None of the values below was calculated or measured; each is a machine-learned estimate of what the named method would yield. Some random noise has been added.

For the binding energy (positive if they attract) (between neutral defects) for C on Si's site next to interstitial Cl in diamond cubic Si (Fd-3m), the ML-predicted HSE06 value is about 0.1 eV.
The ML-predicted HSE06 value of the interstitial trapping energy for a complex of one vacancy and four Bi on adjoining lattice sites in diamond cubic silicon (Fd$\bar{3}$m, no. 227) after capturing an interstitial lithium atom (remark: all defects neutral) is about 0.6 eV.
Method: ML-predicted HSE06; property: association energy (energy released on pairing) for neutral pair from neutral constituents; structure: the (Re_Ge–Crᵢ) defect complex in zinc-blende SiGe (F4̄3m, chemically ordered alloy); value: about 2.1 eV.
The ML-predicted HSE06 E$_{b}$ (positive if bound) for neutral pair from neutral constituents for Au on Si's site next to interstitial S in zinc-blende SiGe (F-43m, an ordered alloy) is about 1.1 eV.
ML-predicted HSE06 puts the interstitial detachment energy (cost of moving the added interstitial far from the cluster, all species neutral) for the Cl_i defect trapped by a vacancy whose nearest neighbours include one B in Si at about 4.79 eV.
